Estimates for ideal, clean interfaces

cubic ScPdSb(110) with an orthorhombic PtO2(100) overlayer by estimated r2SCAN+rVV10 => work per unit area to separate the interface into two free surfaces 3.66 J m-2
cubic TiIr3(110) with a cubic ZrMo2(110) overlayer by estimated r2SCAN+rVV10 => work per unit area to separate the interface into two free surfaces 6.37 J m-2
orthorhombic BiGaO3(001) with a hexagonal NdGa2(10-11) overlayer by estimated r2SCAN+rVV10 (remark: this method failed a lab check: work of separation) => work per unit area to separate the interface into two free surfaces 1.68 J m-2
cubic Lu2Ti2O7(100) with a cubic NbC(100) overlayer by estimated r2SCAN+rVV10 (remark: this method failed a lab check: work of separation) => work per unit area to separate the interface into two free surfaces 1.05 J m-2
P-3m1 La2O2S(01-11) on Fdd2 Ba3P4(010) by estimated r2SCAN+rVV10 => work per unit area to separate the interface into two free surfaces 0.61 J m-2
C2/c BiVO4(010) on R-3 BaSnF6(10-10) by estimated r2SCAN+rVV10 => work per unit area to separate the interface into two free surfaces 0.49 J m-2
cubic ScPt(110) with a monoclinic ZrTe3(10-1) overlayer by estimated r2SCAN+rVV10 => work per unit area to separate the interface into two free surfaces 1.71 J m-2
cubic GaAs(100) with a cubic NbIr3(110) overlayer by estimated r2SCAN+rVV10 (remark: this method failed a lab check: work of separation) => work per unit area to separate the interface into two free surfaces 3.33 J m-2
tetragonal LaSF(001) with a cubic TbZn(100) overlayer by estimated r2SCAN+rVV10 (remark: this method failed a lab check: work of separation) => work per unit area to separate the interface into two free surfaces 1.74 J m-2
cubic SrO(100) with a tetragonal ThOTe(001) overlayer by estimated r2SCAN+rVV10 => work per unit area to separate the interface into two free surfaces 0.35 J m-2
P63/mmc Ti2GaN(0001) on Cmcm VB(010) by estimated r2SCAN+rVV10 => work per unit area to separate the interface into two free surfaces 5.85 J m-2
rhombohedral Bi2Te2Se(0001) with a cubic ScPt3(111) overlayer by estimated r2SCAN+rVV10 (remark: this method failed a lab check: work of separation) => work per unit area to separate the interface into two free surfaces 1.32 J m-2
tetragonal Cu2ZnSiTe4(110) with a cubic VN(100) overlayer by estimated r2SCAN+rVV10 (remark: this method failed a lab check: work of separation) => work per unit area to separate the interface into two free surfaces 0.78 J m-2
cubic TmAu(111) with a hexagonal YGa2(0001) overlayer by estimated r2SCAN+rVV10 => work per unit area to separate the interface into two free surfaces 2.4 J m-2
Pm-3m HfRu(110) on Pm-3m ScPd3(110) by estimated r2SCAN+rVV10 => work per unit area to separate the interface into two free surfaces 4.06 J m-2
tetragonal CuGaSe2(110) with a cubic SrTl(110) overlayer by estimated r2SCAN+rVV10 (remark: this method failed a lab check: work of separation) => work per unit area to separate the interface into two free surfaces 1.28 J m-2
tetragonal MgSiAs2(100) with a hexagonal MgB2(0001) overlayer by estimated r2SCAN+rVV10 (remark: this method failed a lab check: work of separation) => work per unit area to separate the interface into two free surfaces 2.08 J m-2
cubic CdO(100) with a tetragonal Pd4S(001) overlayer by estimated r2SCAN+rVV10 (remark: this method failed a lab check: work of separation) => work per unit area to separate the interface into two free surfaces 1.64 J m-2
Ca(001)/Al-terminated Ti3AlC2(0001) interface by estimated r2SCAN+rVV10 (remark: this method has passed no lab check, and failed one on pairs that react) => reversible work per unit area to separate the interface into two free surfaces 1.68 J m-2
Pm-3m SmRh(110) on Pm-3m Ca3PN(100) by estimated r2SCAN+rVV10 (remark: this method failed a lab check: work of separation) => work per unit area to separate the interface into two free surfaces 1.53 J m-2
hexagonal Sc2O2S(0001) with a cubic FeNi3(100) overlayer by estimated r2SCAN+rVV10 (remark: this method failed a lab check: work of separation) => work per unit area to separate the interface into two free surfaces 1.69 J m-2
tetragonal BaS3(001) with a tetragonal Ca2ZnN2(001) overlayer by estimated r2SCAN+rVV10 => work per unit area to separate the interface into two free surfaces 0.5 J m-2
cubic NiSi2(110) with a tetragonal Ta3B2(100) overlayer by estimated r2SCAN+rVV10 => work per unit area to separate the interface into two free surfaces 3.52 J m-2
F-43m BN(110) on P2/c Lu2WO6(001) by estimated r2SCAN+rVV10 => work per unit area to separate the interface into two free surfaces 2.31 J m-2